Predictions of a model fitted to DFT

We ran ML-RPBE on the (111) lutetium monoxide surface [Fm-3m] and found that its RPBE adsorption energy of Cl is -2.80 eV.

We ran an ML model of the study of adsorption in HSE06 (starting from r²SCAN's structures) on the (10-1) surface of Hf2Zr6AgPd3N12 [P21/m] and found that its nitrogen adsorption energy calculated with the HSE06 hybrid functional is 0.99 eV.

When the (101) surface of Fe13Pd3 [P4/mmm] is calculated with an ML model of the study of adsorption in HSE06 (starting from r²SCAN's structures), the hydrogen adsorption energy calculated with the HSE06 hybrid functional is -0.72 eV.

When the (031) Ga5Co6Mg surface [Immm] is calculated with ML-RPBE, the RPBE adsorption energy of H is -0.65 eV.

We ran an ML model of the study of adsorption in HSE06 (starting from r²SCAN's structures) on the (0001) Ti2AlLiTe6 surface [P-31m] and found that its hydrogen adsorption energy calculated with the HSE06 hybrid functional is 0.58 eV.

We ran an ML model of the study of adsorption in HSE06+D4 (starting from r²SCAN's structures) on the (100) surface of BaAg2GeAs [I4mm] and found that its ΔE_ads of H (HSE06-D4) is -0.28 eV.

When the (210) PdBeSi surface [Pnma] is calculated with an ML model of the study of adsorption in HSE06+D4 (starting from r²SCAN's structures), the ΔE_ads of Cl (HSE06-D4) is -1.47 eV.

We ran an ML model of the study of adsorption in HSE06 (starting from r²SCAN's structures) on the (010) BSi4C4N surface [Pmn2_1] and found that its sulfur adsorption energy calculated with the HSE06 hybrid functional is -0.43 eV.

We ran ML-RPBE on the (0001) Pt3Ti2Si surface [P6_3/mmc] and found that its RPBE adsorption energy of H is -0.25 eV.

When the (10-11) Mn6CrGe6 surface [P6/mmm] is calculated with ML-RPBE, the RPBE adsorption energy of N is -0.17 eV.

When the (301) surface of NpAl8 [I4/mmm] is calculated with ML-RPBE, the RPBE adsorption energy of H is -0.09 eV.

When the (011) MnP-type rhodium germanide surface is calculated with ML-r2SCAN, the adsorption energy of NH3 calculated with the r²SCAN functional is -0.84 eV.